Estimated by a model fitted to DFT

Formula, Space group, Case, Method, Result
HfZrO4, Pc, "Be-on-Zr substitution adjacent to Y on the Hf sublattice, an ordered alloy", ML-HSE06, binding energy (positive if they attract) (Be_Zr(+1) + Y_Hf(0) → Be_Zr–Y_Hf(+1)) 1.41 eV
monoclinic HfO2, -, 1NN complex of C at a site normally held by Hf with Ta at a site normally held by Hf, estimated HSE06, binding energy (positive if they attract) (C_Hf(+1) + Ta_Hf(+1) → C_Hf–Ta_Hf(+2)) 0.29 eV
zinc-blende GaAs, F-43m, nearest-neighbor pair of S substituting for As and Fe substituting for Ga, ML-HSE06, binding energy (positive if they attract) (Fe_Ga(0) + S_As(+1) → Fe_Ga–S_As(+1)) 0.23 eV
2H-MoS2, P63/mmc, Nb occupying one Mo site and one F atom in an interstitial position on neighbouring sites, ML-predicted HSE06, binding energy (positive if they attract) (Fermi level at mid-gap) -0.34 eV
CuAu-I ordered InGaAs2, -, "nearest-neighbor pair of a Mn_i interstitial and manganese in place of one gallium atom, an ordered alloy", ML-predicted HSE06, energy gain upon Mn_Ga(-1) + Mn_i(+1) → Mn_Ga–Mn_i(0) 0.97 eV
wurtzite ZnO, -, interstitial Mn next to interstitial Ni, ML-HSE06, association energy for Mn_i(0) + Ni_i(+1) → Mn_i–Ni_i(+1) 0.5 eV
β-Si3N4, -, O_N-Sc_Si pair, surrogate HSE06, binding energy when E_F lies at the valence band's top 1.1 eV
baddeleyite (ZrO2), -, single Ag atom replacing Zr with interstitial F as its nearest neighbour, ML-predicted HSE06, binding energy associated with Ag_Zr(0) + F_i(0) → Ag_Zr–F_i(0) 1.37 eV
diamond cubic Si, Fd-3m, first-neighbour pair formed by substitutional Au on the Si site and one Cl atom in an interstitial position, ML-estimated HSE06, binding energy (positive if they attract) (Au_Si(-1) + Cl_i(0) → Au_Si–Cl_i(-1)) 1.43 eV
rutile TiO2, -, C at an interstitial site immediately neighbouring the As-on-O substitution, ML-HSE06, charge-neutral pair binding energy 1.43 eV
rutile GeO2, P42/mnm, interstitial Na beside Sc substituting for Ge, ML-estimated HSE06, "energy lowering upon pairing, Sc_Ge(0) + Na_i(+1) → Sc_Ge–Na_i(+1) 0.31 eV"
zinc-blende SiGe, F-43m, "complex of O replacing a Ge atom and a F_i interstitial, an ordered alloy", ML-estimated HSE06, binding energy at E_F = mid-gap 2.1 eV
bixbyite In2O3, -, nearest-neighbor pair of an O atom at an interstitial site and a Ba atom occupying an In site, ML-predicted HSE06, binding energy (positive if they attract) (Ba_In(-1) + O_i(0) → Ba_In–O_i(-1)) 0.47 eV
C-type Sc2O3, -, Be interstitial immediately neighbouring the Zr-on-Sc substitution, ML-HSE06, association energy for Zr_Sc(-1) + Be_i(0) → Zr_Sc–Be_i(-1) 0.67 eV
zinc-blende GaSb, -, S_Sb-Te_Sb complex, surrogate HSE06, binding energy (positive if they attract) (Fermi level at the conduction band's bottom) 0.44 eV
alpha-quartz SiO2, P3221, iron interstitial next to a sodium atom at an interstitial site, ML-estimated HSE06, binding energy of the neutral pair 1.11 eV
InGaZnO4, P2/m, "Ba replacing a Ga atom paired with Sc substituting for Zn, an ordered alloy", ML-estimated HSE06, complex binding energy with E_F at the conduction band's bottom 0.45 eV
litharge-type SnO, -, complex of sodium substituting for tin and zirconium replacing a tin atom, ML-predicted HSE06, binding energy (positive if they attract) (Na_Sn(-1) + Zr_Sn(0) + h⁺ → Na_Sn–Zr_Sn(0)) 0.1 eV
rhombohedral perovskite LaAlO3, -, B on Al's site next to B on La's site, ML-HSE06, binding energy for B_Al(0) + B_La(-2) → B_Al–B_La(-2) 0.57 eV
hexagonal GaN, -, Cl on N's site next to Fe on Ga's site, ML-estimated HSE06, binding energy (positive if they attract) (Fermi level at mid-gap) 0.51 eV
bulk 2H-WS2, -, "substitutional Zr on the W sublattice next to an extra, interstitial Co atom", ML-estimated HSE06, energy released by the reaction Zr_W(-1) + Co_i(+1) → Zr_W–Co_i(0) 0.8 eV
zinc-blende AlAs, -, nearest-neighbour pair of Re substituting for Al and N on the As sublattice, ML-estimated HSE06, complex binding energy with E_F at the valence band's top 0.04 eV
C, Fd-3m, Be interstitial paired with interstitial H, ML-HSE06, binding energy (positive if they attract) (Fermi level at mid-gap) 1.6 eV
zinc-blende InP, F-43m, S_P substitution next to a Mn atom at an interstitial site, ML-predicted HSE06, binding energy associated with S_P(+1) + Mn_i(+1) → S_P–Mn_i(+2) -0.34 eV